Surrogate-model predictions

estimated HSE06 predicts that a complex of niobium substituting for hafnium and titanium replacing a hafnium atom in monoclinic HfO2 (space group P21/c) (remark: shallow levels aren't counted) has a +2/+1 ionization level above the VBM of 0.13 eV.